Fr3Co2Br8 in No. 166; ML-HSE06; estimated electronic band gap: 0.0 eV